In place of calculations or measurements, all entries below give a machine-learned model's estimate of what the named method would yield. Some random noise has been added.

If you need the segregation energy (negative when the best interface site is more stable than a site inside the semiconductor) for the Cr_i defect at an interface site in the NiSb (NiAs type)/Ge(001) stack (remark: an idealized interface), ML-estimated r2SCAN gives about -2.3 eV.
For Si (Fd-3m) with Pd at an interstitial site sitting right next to the Zn_i defect, the defect-pair binding energy (all species neutral, positive for attraction) at the ML-estimated HSE06 level of theory is 0.98 eV.
For substitutional B on the Si site at the plane of contact between IrSi and SiGe(001) (remark: an idealized interface), the dopant segregation energy at the ML-estimated r2SCAN level of theory is -0.03 eV.
The value we adopt for the ML-estimated r2SCAN+rVV10 relaxed work of separation of the Au(001)/Si-ended FeSi-type CoSi(111) stack with 11.3 atoms/nm² of C between the layers (remark: this method has passed no lab check, and failed one on pairs that react) is about 0.9 J/m².
For Se substituting for Ge at the interface that Ge(111) forms with Mo3Ge (remark: an idealized interface), the best-site segregation energy (interface minus semiconductor interior) at the ML-estimated r2SCAN level of theory is -3.4 eV.
Estimated relaxed work of separation (impurity left on the energetically preferred surface) for an interface holding F at 0.23 monolayer coverage between Ni(111) and fluorite-type BaF2(111) (remark: not checked against measurements) (ML-estimated r2SCAN): 0.6 J/m2.
For Sn(100) on Pd2Si(11-21) (Fe2P structure) with 10.4 atoms of Cl per square nanometre between them (remark: not checked against measurements), the work of separation after relaxation at the ML-estimated r2SCAN level of theory is 0.5 J/m2.
Using ML-estimated r2SCAN, we find that the separation energy per unit area (after relaxation, impurity kept on the side that minimizes the energy) for Sr(001) in contact with Ti-ended aluminium diboride-type TiB2(0001) across an interface containing an amount of H equivalent to 0.83 ML (remark: not checked against measurements) is 1.38 J/m².
